{"compound": "Nb3Au2", "space_group": "I4/mmm", "system": "neutral Nb vacancy, Nb-rich", "method": "ML-DFT-r2SCAN", "defect formation energy [eV]": 2.17}
{"compound": "rhombohedral Bi(01-15)/triclinic Te3SeO8(001)", "method": "ML-r2SCAN+rVV10", "remark": "this method failed a lab check", "interfacial work of separation [J/m²]": 0.25}